Within ML-r2SCAN meta-GGA, GaN (000-1) covered by CrSi is found to have a γ<sub>int</sub> of 1.9 J/m2.